triclinic F12 Ga1 Mn7 [P-1] / ML-r2SCAN+U / stiffness coefficient c13 51 GPa
Sr7Hf24Mg [P2/m] / ML-r2SCAN / stiffness coefficient c33 78 GPa
orthorhombic Cl1 O2 V1 [Pnma] / ML-r2SCAN+rVV10 / dE_g/dP -63 meV/GPa
Mg2PdO4 [C2], at 300 K / ML-r2SCAN / phonon thermal diffusivity 11 mm²/s